| Crystal | Space group | System | Method | Remark | Result |
|---|---|---|---|---|---|
| BeAlInSiP₄ | Cc | - | ML-DFT (r2SCAN) | without LO-TO splitting | highest zone-center phonon 548 cm⁻¹ |
| NbSb₂Te₄ (2L) | - | - | ML-r2SCAN+rVV10 | this method failed a lab check | work of separation 0.337 J/m² |
| ZnGaNi₂IO₁₀ | P2₁ | - | ML-r2SCAN+rVV10 | - | shear modulus 74 GPa |
| RuSe2 | Pa-3 | Br on Se's site | ML-r2SCAN with HSE06 band edges | further charges may be stable | transition level above valence band (+1/0) 1.13 eV |